Estimates, from a fitted model

At 300 K, AgCl6Cs2Pb has an ML-estimated energy of formation of -1.53 eV/atom.
Zn2Ge's room-temperature ML-estimated formation enthalpy is 0.26 eV/atom.
Inset: Ag7SbS6 (space group P213); ML-estimated formation enthalpy = -0.23 eV/atom.
Inset: Cl6Cs2LiPr [Fm-3m]; ML-estimated formation enthalpy = -2.46 eV/atom.
Working with Ir2Se3? Remember its ML-estimated formation energy is -0.40 eV/atom.
props['Dy3GdHfO14Tc3']['ML-estimated formation enthalpy'] = '-3.03 eV/atom'
Ga50Mn23? ML-estimated formation enthalpy is -0.18 eV/atom.
So the ML-estimated energy of formation of CsIBr2 is -1.32 eV/atom.
Recall that the ML-estimated formation enthalpy per atom of Ba5F22Zr3 is -4.28 eV per atom.
entry: Bi4EuO15Pr2Sc3 | ML-estimated enthalpy of formation | -2.8 eV/atom